triclinic NiFe2Ca3(PO4)6 (P1, No. 1) was studied in ML-r²SCAN+U, where its elastic constant (C66) equals 33.4 GPa.
Within ML-r²SCAN, tetragonal Ti2Ni2GaSb (I-42d, No. 122) is found to have an elastic constant (C66) of 84.4 GPa.
Within ML-r²SCAN, monoclinic Ba5Au2 (C2/c, No. 15) is found to have an elastic constant (C66) of 6.3 GPa.
orthorhombic Y2FeCu3 (Pmm2, No. 25) was studied in ML-r²SCAN, where its elastic constant (C66) equals 27.7 GPa.
Within ML-r²SCAN, GaCoPdSn2 (P4/nmm) is found to have an elastic constant (C66) of 44.5 GPa.
tetragonal Nb5GaP2 (I4/mcm, No. 140) was studied in ML-r²SCAN, where its elastic constant (C66) equals 120.2 GPa.
tetragonal Sn2N (P4/nmm, No. 129) was studied in ML-r²SCAN+rVV10, where its elastic constant (C66) equals 81.2 GPa.
Within ML-r²SCAN+rVV10 and r²SCAN, orthorhombic Sr2MgSbAs (Cmc21, No. 36) is found to have an elastic constant (C66) of 32.7 GPa.
Within ML-r²SCAN, tetragonal KLiPrNbO5 (P4212, No. 90) is found to have an elastic constant (C66) of 39.3 GPa.
Within ML-r²SCAN, orthorhombic ZrZnPt2In4 (Amm2, No. 38) is found to have an elastic constant (C66) of 60.9 GPa.
Within ML-r²SCAN+rVV10, monoclinic TiGeSe4 (C2/m, No. 12) is found to have an elastic constant (C66) of 15.5 GPa.
triclinic C14H10Br4O6Zn (P-1, No. 2) was studied in ML-r²SCAN+rVV10, where its elastic constant (C66) equals 9.2 GPa.
monoclinic La4MgPt2 (P2/m, No. 10) was studied in ML-r²SCAN, where its elastic constant (C66) equals 18.9 GPa.
Within ML-r²SCAN, YIr3P2 (Imma) is found to have an elastic constant (C66) of 105.6 GPa.
Within ML-r²SCAN, Nb2RhAu (Amm2) is found to have an elastic constant (C66) of 94.8 GPa.
Mg2In3Ga3 (Pmmm) was studied in ML-r²SCAN, where its elastic constant (C66) equals 13.9 GPa.
orthorhombic CaCu2Al10 (Fmmm, No. 69) was studied in ML-r²SCAN, where its elastic constant (C66) equals 44.0 GPa.
orthorhombic Sr5La9InIr (Cmcm, No. 63) was studied in ML-r²SCAN, where its elastic constant (C66) equals 12.1 GPa.
BaCd5ZnP2 (P4/mmm) was studied in ML-r²SCAN, where its elastic constant (C66) equals 23.1 GPa.
Within ML-r²SCAN, monoclinic NdCo11Ge7 (C2/m, No. 12) is found to have an elastic constant (C66) of 87.2 GPa.
orthorhombic YIrAl2 (Cmcm, No. 63) was studied in ML-r²SCAN, where its elastic constant (C66) equals 38.2 GPa.
triclinic Ra3LaMn2Nb2O12 (P1, No. 1) was studied in ML-r²SCAN+U, where its elastic constant (C66) equals 75.7 GPa.
Within ML-r²SCAN, tetragonal MgCoN (P42/mmc, No. 131) is found to have an elastic constant (C66) of 46.3 GPa.
Within ML-r²SCAN, NaPtGaO4 (Imma) is found to have an elastic constant (C66) of 38.7 GPa.
Ca2PdAs (Amm2) was studied in ML-r²SCAN, where its elastic constant (C66) equals 30.4 GPa.
monoclinic Be8BPO6N4 (P21, No. 4) was studied in ML-r²SCAN, where its elastic constant (C66) equals 177.5 GPa.
LaPdSnGa (Cmcm) was studied in ML-r²SCAN+rVV10, where its elastic constant (C66) equals 33.9 GPa.
Within ML-r²SCAN+rVV10, KSiAsS5 (Pbam) is found to have an elastic constant (C66) of 4.1 GPa.
Within ML-r²SCAN, Hf2YSiSe2 (P-4m2) is found to have an elastic constant (C66) of 86.6 GPa.
Within ML-r²SCAN, monoclinic Zr3Sc21Ti2 (C2, No. 5) is found to have an elastic constant (C66) of 36.0 GPa.
Within ML-r²SCAN, monoclinic Ba2Ta2O7 (C2/m, No. 12) is found to have an elastic constant (C66) of 16.3 GPa.
Within ML-r²SCAN+rVV10, orthorhombic CsHSe4O4F2 (Pbcm, No. 57) is found to have an elastic constant (C66) of 7.8 GPa.